Estimated by a model fitted to DFT

| Compound | Symmetry | System | Theory | Result |
|---|---|---|---|---|
| α-quartz SiO2 | - | Y-on-Si substitution adjacent to Sn substituting for Si | ML-HSE06 | charge-conserving binding energy for Sn_Si(-1) + Y_Si(-1) → Sn_Si–Y_Si(-2) -0.99 eV |
| zinc-blende GaSb | F-43m | Ga_Sb-S_Sb pair | surrogate HSE06 | binding energy (positive if they attract) (Fermi level at the conduction band's bottom) 0.52 eV |
| wurtzite BeO | - | extra, interstitial H atom beside an As_Be substitution | ML-estimated HSE06 | pair binding energy at total charge -4 -0.33 eV |
| zinc-blende CdTe | - | Mn interstitial beside a Ti_Cd substitution | surrogate HSE06 | binding energy (positive if they attract) (Ti_Cd(+1) + Mn_i(+1) → Ti_Cd–Mn_i(+2)) 0.06 eV |